crystal & space group & system & functional & remark & result \\
\hline
Sc₂O₃(100) (Ia-3)/As₂Te₃(001) (C2/m) heterostructure & - & - & ML-r²SCAN+rVV10 with HSE06 band edges & - & valence-band offset (Sc₂O₃ minus As₂Te₃) -2.9 eV \\
amorphous Se43Te57 & - & - & ML-r²SCAN+D3 & a learned potential made the glass & formation energy E_f 0.1 eV per atom \\
V12NiH12C6N2O33 & P-1 & - & ML-r²SCAN+U & - & conduction-band effective mass 16 m0 \\
Y₂HfZn₃Ru₂Au & I-42m, #121 & - & ML-DFT (r2SCAN) & - & intrinsic resistivity at 300 K 44 μΩ-cm \\
Y₁₆Bi₁₅CoO₄₈ & P1, #1 & - & ML-DFT (r2SCAN) & - & ion-clamped dielectric constant 4.8 \\
Sr₄MgO₅ & C2/m, #12 & - & ML-hybrid DFT (HSE06) & - & estimated band gap 4.9 eV \\
KRbCr₂H₂C₂ & Fd-3m, #227 & - & ML-DFT (PBEsol) & - & E_f 0.2 eV per atom \\
CdP₄ & P2₁/c, #14 & (1 0 0)-oriented surface & an ML model of the study of adsorption in HSE06 (starting from r²SCAN+rVV10's structures) & - & energy of adsorption of CO from the Heyd–Scuseria–Ernzerhof (HSE06) functional -0.2 eV \\
Sc₆Ru₂Mg & Immm, #71 & (1 1 0)-oriented surface & ML-DFT (r2SCAN) & - & work function Φ 3.5 eV \\
Cr₂Mg & C2/m, #12 & - & ML-DFT (r2SCAN) & - & estimated band gap 0.0 eV \\
melt-quenched amorphous SnGeTe (atomic ratio Sn:Ge:Te = 3:27:70) & - & - & ML-r²SCAN+rVV10 & a learned potential made the glass & ΔEf 0.1 eV per atom \\
interface of Sr₀.₅Pb₀.₅Hf₀.₇₅Sn₀.₂₅O₃ with PbZr₀.₂₅Ti₀.₇₅O₃ on LaScO₃(001) & - & - & an ML model of a dielectric-dependent hybrid + spin-orbit coupling & this method failed a lab check & conduction-band offset (PbZr₀.₂₅Ti₀.₇₅O₃ minus Sr₀.₅Pb₀.₅Hf₀.₇₅Sn₀.₂₅O₃) -1.6 eV \\